Properties predicted by machine learning for known or invented materials:

hexagonal Pd2Si(10-10) on tetragonal InGaAs2(100) [zincblende (110)]
functional: ML-r²SCAN+rVV10 with HSE06 band edges
remark: this method failed a lab check
barrier height ΦBn: 0.11 eV

tetragonal In(101) on tetragonal Cu2CdGeTe4(001)
functional: ML-r²SCAN+rVV10 with HSE06 band edges
remark: this method failed a lab check
barrier height ΦBn: 0.07 eV

cubic ScSb(100) on InSe(0001) (P-6m2)
functional: ML-r²SCAN+rVV10 with HSE06 band edges
remark: this method failed a lab check
barrier height ΦBn: -0.19 eV

trigonal PtSe2(0001) on cubic CsAu(110)
functional: ML-r²SCAN+rVV10 with HSE06 band edges
remark: this method failed a lab check
barrier height ΦBn: 0.99 eV

tetragonal NbGa3(101) on orthorhombic SrBr2(010)
functional: ML-r²SCAN+rVV10 with HSE06 band edges
remark: this method failed a lab check
barrier height ΦBn: 2.41 eV

hexagonal MoC(11-20) on tetragonal BiOF(001)
functional: ML-r²SCAN+rVV10 with HSE06 band edges
remark: this method failed a lab check
barrier height ΦBn: 0.48 eV

cubic ZrMo2(110) on cubic Li2Te(110), lattice match 2
functional: ML-r²SCAN+rVV10 with HSE06 band edges
remark: this method failed a lab check
barrier height ΦBn: 0.81 eV

cubic LuIr2(110) on cubic BaSnO3(100), lattice match 3
functional: ML-r²SCAN+rVV10 with HSE06 band edges
remark: this method failed a lab check
barrier height ΦBn: -0.53 eV

P-6m2 WN(10-10) on F-43m CuI(110)
functional: ML-r²SCAN+rVV10 with HSE06 band edges
remark: this method failed a lab check
barrier height ΦBn: 2.08 eV

Fd-3m LaRu2(111) on Pnma GeSe(100)
functional: ML-r²SCAN+rVV10 with HSE06 band edges
remark: this method failed a lab check
barrier height ΦBn: 0.40 eV

tetragonal In(110) on cubic Cu3VS4(110)
functional: ML-r²SCAN+rVV10 with HSE06 band edges
remark: this method failed a lab check
barrier height ΦBn: 0.87 eV

C2/m Ni3Sn4(20-1) on Fm-3m PbS(100)
functional: ML-r²SCAN+rVV10 with HSE06 band edges
remark: this method failed a lab check
barrier height ΦBn: -0.11 eV

Fm-3m HfC(100) on Fm-3m MgSe(100)
functional: ML-r²SCAN+rVV10 with HSE06 band edges
remark: this method failed a lab check
barrier height ΦBn: 1.35 eV

cubic Pd(110) on orthorhombic Sb2Se3(101)
functional: ML-r²SCAN+rVV10 with HSE06 band edges
remark: this method failed a lab check
barrier height ΦBn: 0.81 eV

P63mc MoN(11-20) on P-62m SrP(10-10)
functional: ML-r²SCAN+rVV10 with HSE06 band edges
remark: this method failed a lab check
barrier height ΦBn: 0.30 eV

cubic DyH2(111) on cubic C(110)
functional: ML-r²SCAN+rVV10 with HSE06 band edges
remark: this method failed a lab check; 4f levels left out
barrier height ΦBn: 4.29 eV